# Approximate values from a learned model for known or invented materials (not first-principles results)

We ran ML-r2SCAN with HSE06's shift on amorphous (La2O3)0.361(TeO2)0.449(SiO2)0.19 (remark: a learned potential made the glass; this method failed a lab check) and found that its predicted Tauc optical gap is 3.99 eV. When amorphous La0.42Hf0.39Zr0.19O1.462N0.218 is calculated with ML-r2SCAN with HSE06's shift (remark: a learned potential made the glass; this method failed a lab check), the predicted Tauc optical gap is 3.97 eV. When amorphous Sb22Al13Se57Te8 is calculated with ML-r2SCAN with HSE06's shift (remark: a learned potential made the glass; this method failed a lab check), the predicted Tauc optical gap is 1.34 eV. We ran ML-r2SCAN with HSE06's shift on amorphous As8Te57Se35 (at.%) (remark: a learned potential made the glass; this method failed a lab check) and found that its predicted Tauc optical gap is 0.67 eV. We ran ML-r2SCAN with HSE06's shift on amorphous (TiO2)0.837(Ta2O5)0.134(La2O3)0.029 (remark: a learned potential made the glass; this method failed a lab check) and found that its predicted Tauc optical gap is 4.13 eV. When amorphous (SiO2)0.71(P2O5)0.174(B2O3)0.116 is calculated with ML-r2SCAN with HSE06's shift (remark: a learned potential made the glass; this method failed a lab check), the predicted Tauc optical gap is 7.81 eV. We ran ML-r2SCAN with HSE06's shift on amorphous W51As33Ti16 oxide (remark: a learned potential made the glass; this method failed a lab check) and found that its predicted Tauc optical gap is 4.04 eV. When amorphous In14Te13Se73 (at.%) is calculated with ML-r2SCAN with HSE06's shift (remark: a learned potential made the glass; this method failed a lab check), the predicted Tauc optical gap is 1.03 eV. When amorphous Ge28Te50S22 is calculated with ML-r2SCAN with HSE06's shift (remark: a learned potential made the glass; this method failed a lab check), the predicted Tauc optical gap is 0.75 eV. When amorphous In21Sb4Te75 is calculated with ML-r2SCAN with HSE06's shift (remark: a learned potential made the glass; this method failed a lab check), the predicted Tauc optical gap is 0.73 eV. We ran ML-r2SCAN with HSE06's shift on amorphous Hf0.84La0.16O1.62N0.2 (remark: a learned potential made the glass; this method failed a lab check) and found that its predicted Tauc optical gap is 4.27 eV. When amorphous Ni53W22Si15Sn10 oxide is calculated with ML-r2SCAN with HSE06's shift (remark: a learned potential made the glass; this method failed a lab check), the predicted Tauc optical gap is 4.15 eV. When amorphous (Al2O3)0.541(Nb2O5)0.294(SiO2)0.165 is calculated with ML-r2SCAN with HSE06's shift (remark: a learned potential made the glass; this method failed a lab check), the predicted Tauc optical gap is 4.45 eV. We ran ML-r2SCAN with HSE06's shift on amorphous (PbO)0.757(Ta2O5)0.13(SiO2)0.113 (remark: a learned potential made the glass; this method failed a lab check) and found that its predicted Tauc optical gap is 3.39 eV. When amorphous Hf49Nb32Si19 oxide is calculated with ML-r2SCAN with HSE06's shift (remark: a learned potential made the glass; this method failed a lab check), the predicted Tauc optical gap is 4.46 eV. When amorphous (TiO2)0.86(SiO2)0.14 is calculated with ML-r2SCAN with HSE06's shift (remark: a learned potential made the glass; this method failed a lab check), the predicted Tauc optical gap is 4.09 eV. We ran ML-r2SCAN with HSE06's shift on TaMgLaOx glass (Ta:Mg:La = 43:30:27) (remark: a learned potential made the glass; this method failed a lab check) and found that its predicted Tauc optical gap is 5.08 eV. When amorphous (SiO2)0.529(SnO2)0.413(B2O3)0.058 is calculated with ML-r2SCAN with HSE06's shift (remark: a learned potential made the glass; this method failed a lab check), the predicted Tauc optical gap is 3.90 eV. We ran ML-r2SCAN with HSE06's shift on amorphous Ti8S92 (at.%) (remark: a learned potential made the glass; this method failed a lab check) and found that its predicted Tauc optical gap is 1.96 eV. We ran ML-r2SCAN with HSE06's shift on amorphous As12Sb26Te62 (at.%) (remark: a learned potential made the glass; this method failed a lab check) and found that its predicted Tauc optical gap is 0.61 eV. We ran ML-r2SCAN with HSE06's shift on amorphous Hf0.66Y0.23Al0.11O1.331N0.333 (remark: a learned potential made the glass; this method failed a lab check) and found that its predicted Tauc optical gap is 4.00 eV. When amorphous Si54Co46 oxynitride with 46% N is calculated with ML-r2SCAN with HSE06's shift (remark: a learned potential made the glass; this method failed a lab check), the predicted Tauc optical gap is 3.65 eV. We ran ML-r2SCAN with HSE06's shift on amorphous (In2O3)0.471(SnO2)0.382(SiO2)0.103(WO3)0.044 (remark: a learned potential made the glass; this method failed a lab check) and found that its predicted Tauc optical gap is 2.51 eV. When amorphous Mo78Hf11Al11 oxide is calculated with ML-r2SCAN with HSE06's shift (remark: a learned potential made the glass; this method failed a lab check), the predicted Tauc optical gap is 4.01 eV. When amorphous Al0.88Sc0.12O1.327N0.115 is calculated with ML-r2SCAN with HSE06's shift (remark: a learned potential made the glass; this method failed a lab check), the predicted Tauc optical gap is 5.39 eV. When amorphous (HfO2)0.524(SiO2)0.406(Al2O3)0.07 is calculated with ML-r2SCAN with HSE06's shift (remark: a learned potential made the glass; this method failed a lab check), the predicted Tauc optical gap is 5.92 eV. When amorphous Si0.55Zr0.23Ca0.22O0.628N0.768 is calculated with ML-r2SCAN with HSE06's shift (remark: a learned potential made the glass; this method failed a lab check), the predicted Tauc optical gap is 3.71 eV. We ran ML-r2SCAN with HSE06's shift on amorphous (SnO2)0.458(In2O3)0.183(Ga2O3)0.124(WO3)0.235 (remark: a learned potential made the glass; this method failed a lab check) and found that its predicted Tauc optical gap is 3.36 eV. We ran ML-r2SCAN with HSE06's shift on amorphous In15Ge25Sb46Te14 (at.%) (remark: a learned potential made the glass; this method failed a lab check) and found that its predicted Tauc optical gap is 0.27 eV. We ran ML-r2SCAN with HSE06's shift on amorphous Sb56Se24S20 (at.%) (remark: a learned potential made the glass; this method failed a lab check) and found that its predicted Tauc optical gap is 0.71 eV. When amorphous (Al2O3)0.471(SiO2)0.309(ZrO2)0.118(HfO2)0.103 is calculated with ML-r2SCAN with HSE06's shift (remark: a learned potential made the glass; this method failed a lab check), the predicted Tauc optical gap is 5.77 eV. When amorphous Al54Si42Mo4 oxide is calculated with ML-r2SCAN with HSE06's shift (remark: a learned potential made the glass; this method failed a lab check), the predicted Tauc optical gap is 4.80 eV.